{"formula": "Sc15IrV15SbO64", "sg": "P1", "xc": "ML-HSE06", "estimated E_g [eV]": 2.35}
{"formula": "Ni₄PdAlP", "sg": "P4/mmm, No. 123", "xc": "ML-r2SCAN", "estimated E_g [eV]": 0.00}
{"formula": "CaAlSiO₄H", "sg": "C2/c, No. 15", "case": "Ti on the Al site (TiAl)", "xc": "ML-r2SCAN with HSE06 band edges", "remark": "further charges may be stable", "(+/0) level relative to the valence band maximum [eV]": 3.46}
{"formula": "Sr₃Ge₁₀", "sg": "R-3m, No. 166", "xc": "ML-r2SCAN+rVV10", "shear modulus μ [GPa]": 35.6}
{"formula": "LaSnAs₃", "sg": "Pmmn, No. 59", "xc": "ML-r2SCAN+rVV10", "α_V/3 at 300 K [ppm/K]": 12.7}
{"formula": "BaV2SnTe4O4", "sg": "Cm", "xc": "ML-HSE06", "estimated E_g [eV]": 0.15}
{"formula": "ScAl₂", "sg": "I4/mcm, No. 140", "xc": "ML-r2SCAN", "plasma frequency [eV]": 4.52}
{"formula": "Ba12NiTc3O28", "sg": "P1", "xc": "ML-HSE06", "estimated E_g [eV]": 0.97}